Calculated results with some random noise added

bixbyite In2O3 (Ia-3, #206), interstitial vanadium diffusion, 5+ charge state by approximate HSE06 → E_mig for 3D diffusion 0.99 eV
3C-SiC (F-43m, #216), diffusion of silicon-site nitrogen via silicon vacancies, 1- charge state, unpaired electrons: 2 by approximate HSE06 → E_mig for 3D diffusion 6.3 eV
LiTaO3 (R3c), Ru migration by the interstitial mechanism, rhombohedral, charge +2 by approximate r2SCAN → E_mig for 3D diffusion 3.06 eV
rocksalt MgO (Fm-3m, #225), interstitial carbon diffusion, 4+ charge state by approximate r2SCAN → E_mig for 3D diffusion 2.85 eV